Estimated by a model fitted to DFT

crystal & case & method & binding energy (positive if they attract) (Fermi level at the conduction band's bottom) [eV] \\
\hline
cubic diamond (C) & complex of Ge in place of one C atom and an extra, interstitial Cu atom & ML-predicted HSE06 & 0.49 \\